CsTlNiO3 in P-1, triclinic / ML-HSE06 hybrid DFT / estimated energy band gap: 2.05 eV
PbSn7S8 in R3, rhombohedral / ML-HSE06 hybrid DFT / estimated energy band gap: 1.59 eV
Ca4Se3 in R-3m, rhombohedral / ML-HSE06 hybrid DFT / estimated energy band gap: 0.00 eV
MnGeSe3 in Pnma / ML-HSE06 hybrid DFT / estimated energy band gap: 0.00 eV
C12H20CoN2O12 in P-1, triclinic / ML-HSE06 hybrid DFT / estimated energy band gap: 3.74 eV
C24H34N4O6 in P-1 / ML-HSE06 hybrid DFT / estimated energy band gap: 3.97 eV
PbZrO3 in Amm2 / ML-HSE06 hybrid DFT / estimated energy band gap: 3.71 eV
Cd4TeSe3 in Pmn2_1, orthorhombic / ML-HSEsol / estimated energy band gap: 1.49 eV
Na6ZnSi2 in C2/m, monoclinic / ML-G0W0 with spin-orbit coupling / estimated energy band gap: 0.54 eV
Rb2OsCl6 in I4/mmm, tetragonal / ML-DD-r²SCANH / estimated energy band gap: 2.57 eV
AgGa3P2Se2 in P-4m2, tetragonal / ML-DD-RSH-CAM with spin-orbit coupling / estimated energy band gap: 1.68 eV
ZrIr4Zn2Sn in P4/mmm, tetragonal / ML-HSE06 hybrid DFT / estimated energy band gap: 0.00 eV
Hg7Zn4CuTe8S4 in P1 / ML-HSE06 hybrid DFT / estimated energy band gap: 0.00 eV
C10H14N2O2V in P-1 / ML-HSE06 hybrid DFT / estimated energy band gap: 3.62 eV
Y2BeSi2O7 in P42/mnm / ML-HSE06 hybrid DFT / estimated energy band gap: 3.89 eV
Al3C2N in P-6m2, hexagonal / ML-HSE06 hybrid DFT / estimated energy band gap: 0.81 eV